Machine-learning estimates, not calculations

Formula	Functional	Remark	Work of separation [J/m^2]
Sr2NBr (0001) deposited on CaCd2As2 (0001)	ML-r²SCAN+rVV10	-	0.28
YGa2 (11-20) deposited on Mo3Si (100)	ML-r²SCAN+rVV10	-	3.39
NiSi (111) deposited on ZrH2 (112)	ML-r²SCAN+rVV10	-	2.9
P41212 Ti5Si4(100) on P-3m1 CaZn2P2(0001)	ML-r²SCAN+rVV10	this method failed a lab check: work of separation	2.21
Be (10-11) deposited on CoAl (110)	ML-r²SCAN+rVV10	-	4.01
I41md NbP(101) on P63/mmc Co(0001)	ML-r²SCAN+rVV10	-	3.78
molybdenum disilicide-type MoSi2 (001)–Pd (111) interface	ML-r²SCAN+rVV10	this method has passed no lab check, and failed one on pairs that react	4.87
P63mc CdBr2(0001) on I4/mmm Li2CN2(101)	ML-r²SCAN+rVV10	-	0.27